## La4ZnSn10Pt4 (space group I4/mmm)
ML-r²SCAN results
E: 91 GPa

## Mg4Ti3Ag (space group I4/mmm)
ML-r²SCAN results
E: 90 GPa

## GeIrO3 (space group P-1)
ML-r²SCAN results
E: 154 GPa

## MgGaSiN3 (space group P1)
ML-r²SCAN results
E: 275 GPa

## LaCoSn5 (space group P4/mmm)
ML-r²SCAN results
E: 82 GPa

## CeY4N5 (space group I4/m)
ML-r²SCAN results
E: 275 GPa

## La5O7 (space group C2/m)
ML-r²SCAN+rVV10 results
E: 128 GPa

## K2Sc2SiO6 (space group C222_1)
ML-r²SCAN results
E: 122 GPa

## Ti2MoPt (space group P4/mmm)
ML-r²SCAN results
E: 182 GPa

## Tm10Sb3N3 (space group P6_3/mcm)
ML-r²SCAN+rVV10 results
E: 138 GPa

## Gd2Mg2O5 (space group P21/c)
ML-r²SCAN results
E: 173 GPa

## YPuHgI4 (space group C2/m)
ML-r²SCAN+rVV10 results
E: 17.6 GPa

## La4GeAs2Se (space group P2/m)
ML-r²SCAN+rVV10 results
E: 102 GPa

## Sc3AsO3 (space group I4132)
ML-r²SCAN results
E: 156 GPa

## BaSO3 (space group P21/m)
ML-r²SCAN+rVV10 results
E: 72 GPa

## RbZnAs (space group P63/mmc)
ML-r²SCAN results
E: 61 GPa